Estimates for ideal, clean interfaces

compound & theory & remark & work of separation [J m-2] \\
\hline
La2Pd2O5(110) covered by tetragonal MoO2(101) & ML-r2SCAN+rVV10 & this method failed a lab check: work of separation & 1.92 \\
ThRh3(100) covered by ZrMo2(100) & ML-r2SCAN+rVV10 & - & 5.6 \\